Values estimated by a neural network.

crystalline VC on amorphous HfSiO4 with 2 O/nm² between them
functional: ML-DFT (r2SCAN)
remark: a learned potential made the glass; this method failed a lab check
effective work function: 5.5 eV

Ru3Nb on amorphous SiO2
functional: ML-DFT (r2SCAN)
remark: a learned potential made the glass; this method failed a lab check
effective work function: 4.2 eV

crystalline TiTcC₂ electrode on amorphous zirconia
functional: ML-DFT (r2SCAN)
remark: a learned potential made the glass; this method failed a lab check
effective work function: 4.2 eV

Ta₃Ag electrode on amorphous alumina, with 4.5 interfacial O atoms per nm²
functional: ML-DFT (r2SCAN)
remark: a learned potential made the glass; this method failed a lab check
effective work function: 4.2 eV

crystalline Zr₃MoC₄ electrode on amorphous alumina, with 7 interfacial O atoms per nm²
functional: ML-DFT (r2SCAN)
remark: a learned potential made the glass; this method failed a lab check
effective work function: 4.4 eV

TaY on amorphous HfSiO4
functional: ML-DFT (r2SCAN)
remark: a learned potential made the glass; this method failed a lab check
effective work function: 3.7 eV

crystalline Rh₃Ru electrode on amorphous alumina
functional: ML-DFT (r2SCAN)
remark: a learned potential made the glass; this method failed a lab check
effective work function: 5.1 eV

Nb3Al on amorphous HfO2
functional: ML-DFT (r2SCAN)
remark: a learned potential made the glass; this method failed a lab check
effective work function: 3.7 eV

crystalline CuIr electrode on amorphous hafnium oxide, with 2 interfacial O atoms per nm²
functional: ML-DFT (r2SCAN)
remark: a learned potential made the glass; this method failed a lab check
effective work function: 5.2 eV

Ru₃Ta electrode on amorphous hafnium oxide, with 7 interfacial O atoms per nm²
functional: ML-DFT (r2SCAN)
remark: a learned potential made the glass; this method failed a lab check
effective work function: 4.9 eV

crystalline AlV on amorphous HfO2 with 7 O/nm² between them
functional: ML-DFT (r2SCAN)
remark: a learned potential made the glass; this method failed a lab check
effective work function: 3.8 eV

crystalline Ta3Ru on amorphous HfO2
functional: ML-DFT (r2SCAN)
remark: a learned potential made the glass; this method failed a lab check
effective work function: 3.9 eV

In₃Pt electrode on amorphous silica
functional: ML-DFT (r2SCAN)
remark: a learned potential made the glass; this method failed a lab check
effective work function: 4.0 eV

crystalline Ru₃Ir electrode on amorphous hafnium oxide
functional: ML-DFT (r2SCAN)
remark: a learned potential made the glass; this method failed a lab check
effective work function: 4.7 eV

MoNb electrode on amorphous silica
functional: ML-DFT (r2SCAN)
remark: a learned potential made the glass; this method failed a lab check
effective work function: 3.9 eV

largely disordered LaW electrode on amorphous silica
functional: ML-DFT (r2SCAN)
remark: a learned potential made the glass; this method failed a lab check
effective work function: 3.0 eV

crystalline Ta₃W electrode on amorphous hafnium oxide
functional: ML-DFT (r2SCAN)
remark: a learned potential made the glass; this method failed a lab check
effective work function: 3.8 eV

Ba3Zr on amorphous HfSiO4
functional: ML-DFT (r2SCAN)
remark: a learned potential made the glass; this method failed a lab check
effective work function: 3.6 eV

crystalline Nb₃MoN₄ electrode on amorphous hafnium oxide, with 4.5 interfacial O atoms per nm²
functional: ML-DFT (r2SCAN)
remark: a learned potential made the glass; this method failed a lab check
effective work function: 4.8 eV

largely disordered LuPt electrode on amorphous hafnium silicate
functional: ML-DFT (r2SCAN)
remark: a learned potential made the glass; this method failed a lab check
effective work function: 3.8 eV

crystalline Y₃HfN₄ electrode on amorphous hafnium silicate
functional: ML-DFT (r2SCAN)
remark: a learned potential made the glass; this method failed a lab check
effective work function: 3.7 eV

crystalline Hf3Al on amorphous Al2O3 with 2 O/nm² between them
functional: ML-DFT (r2SCAN)
remark: a learned potential made the glass; this method failed a lab check
effective work function: 3.6 eV

ZrMn electrode on amorphous alumina
functional: ML-DFT (r2SCAN)
remark: a learned potential made the glass; this method failed a lab check
effective work function: 3.6 eV

crystalline TiV electrode on amorphous silica
functional: ML-DFT (r2SCAN)
remark: a learned potential made the glass; this method failed a lab check
effective work function: 3.7 eV

NbSb electrode on amorphous hafnium silicate
functional: ML-DFT (r2SCAN)
remark: a learned potential made the glass; this method failed a lab check
effective work function: 4.7 eV

Au₃Pt electrode on amorphous hafnium oxide
functional: ML-DFT (r2SCAN)
remark: a learned potential made the glass; this method failed a lab check
effective work function: 5.0 eV

CaNb electrode on amorphous hafnium oxide
functional: ML-DFT (r2SCAN)
remark: a learned potential made the glass; this method failed a lab check
effective work function: 3.2 eV

Ti₃Sr electrode on amorphous alumina
functional: ML-DFT (r2SCAN)
remark: a learned potential made the glass; this method failed a lab check
effective work function: 3.2 eV

HfPd electrode on amorphous zirconia
functional: ML-DFT (r2SCAN)
remark: a learned potential made the glass; this method failed a lab check
effective work function: 3.8 eV

crystalline CrAlC₂ electrode on amorphous zirconia
functional: ML-DFT (r2SCAN)
remark: a learned potential made the glass; this method failed a lab check
effective work function: 3.8 eV

Hf₃Sn electrode on amorphous hafnium oxide, with 4.5 interfacial O atoms per nm²
functional: ML-DFT (r2SCAN)
remark: a learned potential made the glass; this method failed a lab check
effective work function: 3.6 eV

CdNi electrode on amorphous silica
functional: ML-DFT (r2SCAN)
remark: a learned potential made the glass; this method failed a lab check
effective work function: 3.8 eV